Estimated by a model fitted to DFT

hexagonal WC(10-10) on cubic CsPbBr$_{3}$(100) | estimated r2SCAN+rVV10 (remark: this method failed a lab check: work of separation) | work of separation (WoS) 0.58 J/m²